ML-r²SCAN gives hexagonal NdRbO2(11-20) surface [P6_3/mmc, no. 194] (remark: 4f levels left out) an ionization energy of 3.53 eV.

ML-r²SCAN predicts that TiPd4Au [Cmme] has a plasma frequency of 3.90 eV.

ML-HSE06 + SOC gives Zn0.1875Cd0.5625Mg0.25S0.9375Te0.0625/cadmium sulfide, strained to InP (110) (remark: this method failed a lab check) a hole barrier from the first layer into the second of 0.22 eV.

ML-r2SCAN with hybrid band edges gives GaO1.71Zn0.19 on gallium nitride (remark: a learned potential made the glass; this method failed a lab check) an electron barrier of 0.27 eV.

ML-r2SCAN+rVV10 gives orthorhombic stibane (SbH3) [Pnma, no. 62] a hole mass of 0.82 m_e.

ML-r2SCAN on a learned potential's paths gives V_Se migration in hexagonal scandium monoselenide (ScSe) [P-6m2, no. 187] (path: the easiest) a migration barrier of 2.20 eV.

ML-r2SCAN+U predicts that orthorhombic SnV5Na2O14 [Pmmn, no. 59] has an electron effective mass of 8.0 electron masses.

ML-HSE06 gives amorphous Mg62Ta38 oxynitride with 30% N (remark: a learned potential made the glass) an estimated gap with tail states of 3.72 eV.

ML-r2SCAN+D3 gives non-crystalline As14Ga11Se24S51 (remark: a learned potential made the glass) a formation energy of -0.15 eV/atom.

ML-r2SCAN+rVV10 predicts that double-layer CrAsO4 (remark: this method failed a lab check) has a work of separation of 0.442 J/m².

ML-HSE06 gives the (01-12) surface of InCrF6 [R-3] (from the bulk band edges) an ionization energy of 10.35 eV.

ML-r²SCAN predicts that triclinic Gd4Sr7BaP4O24 [P-1, no. 2] has a hole mass of 10.0 m_e.

ML-r2SCAN with HSE06 band edges gives Ag-site Dy in orthorhombic MgAgAsO4 [Pnma, no. 62] (remark: further charges may be stable; 4f levels left out) a transition level above valence band (+1/0) of 2.59 eV.

ML-r²SCAN predicts that CaIn5Ga2 [I4/mmm] has a plasma frequency of 7.18 eV.

ML-r²SCAN gives LaGaTeO6 [P-31c] an estimated band gap of 4.19 eV.

ML-r2SCAN with HSE06 band edges gives PtSn4 in contact with gallium nitride (0001) (remark: this method failed a lab check) an electron barrier of 1.03 eV.

ML-r²SCAN gives a single hafnium impurity atom in bcc tantalum metal a heat of solution from its element of 0.50 eV.

ML-rev-vdW-DF2 gives monoclinic SbTeSe4 [P2/m, no. 10] a formation energy of -0.06 eV per atom.

ML-r²SCAN predicts that monoclinic Ag3Mg2O6As [Cm, no. 8] has a bulk modulus of 99 GPa.

ML-HSE06 + SOC gives GaAs/In0.25Ga0.75As0.4375P0.5625 on GaP(110) (remark: this method failed a lab check) a hole barrier from the first layer into the second of 0.23 eV.

ML-r²SCAN predicts that the (01-12) surface of Zr2MnAl3 [R-3m] has a surface energy of 1.92 J/m².

ML-r2SCAN+rVV10 gives non-crystalline B0.29Si0.29Ca0.23Al0.19O1.311N0.146 (remark: a learned potential made the glass) a formation energy of -2.82 eV/atom.

ML-r²SCAN gives tetragonal TiK2GeO5(101) surface [P4/nmm, no. 129] a surface energy of 0.70 J/m².

ML-r²SCAN predicts that a neutral Ca vacancy in cubic Al7Ca6S16 [I-43d, no. 220] (Ca-rich chemical potentials) has a formation energy of 1.90 eV.